{"compound": "trigonal ZrTe2 (0001)/tetragonal BaAl2Te4 (100)", "method": "ML-r2SCAN+rVV10", "remark": "this method failed a lab check", "W_sep [J/m^2]": 0.18}
{"compound": "cubic Ar (110)/cubic BaO (100)", "method": "ML-r2SCAN+rVV10", "remark": "this method failed a lab check", "W_sep [J/m^2]": 0.12}
{"compound": "marcasite-type CuSe2 (010)/CsCl-type TlCl (100), fit 2", "method": "ML-r2SCAN+rVV10", "remark": "this method failed a lab check", "W_sep [J/m^2]": 0.27}
{"compound": "R-3m PdCoO2(01-15) on P-6m2 WN(10-10)", "method": "ML-r2SCAN+rVV10", "remark": "this method failed a lab check", "W_sep [J/m^2]": 2.37}
{"compound": "cubic LaPb3 (100)/rhombohedral BaGeF6 (11-20)", "method": "ML-r2SCAN+rVV10", "remark": "this method failed a lab check", "W_sep [J/m^2]": 0.56}
{"compound": "cubic LiZn (111)/α-W (110)", "method": "ML-r2SCAN+rVV10", "remark": "this method failed a lab check", "W_sep [J/m^2]": 2.56}
{"compound": "Pm-3m YbHg(100) on P63/mmc Tc(10-11)", "method": "ML-r2SCAN+rVV10", "remark": "this method failed a lab check", "W_sep [J/m^2]": 3.08}
{"compound": "rhombohedral Ni3S2 (01-12)/orthorhombic YBO3 (100)", "method": "ML-r2SCAN+rVV10", "remark": "this method failed a lab check", "W_sep [J/m^2]": 1.09}
{"compound": "monoclinic BiVO4 (010)/hexagonal Nb2AlC (0001)", "method": "ML-r2SCAN+rVV10", "remark": "this method failed a lab check", "W_sep [J/m^2]": 3.37}
{"compound": "monoclinic HfS3 (001)/orthorhombic Sr3GeO (010)", "method": "ML-r2SCAN+rVV10", "remark": "this method failed a lab check", "W_sep [J/m^2]": 1.08}
{"compound": "Pnma TiSi(210) on P-3m1 SrMg2Bi2(0001)", "method": "ML-r2SCAN+rVV10", "remark": "this method failed a lab check", "W_sep [J/m^2]": 1.10}
{"compound": "Fm-3m Ir(100) on P21/m PbTi3O7(100)", "method": "ML-r2SCAN+rVV10", "remark": "this method failed a lab check", "W_sep [J/m^2]": 1.15}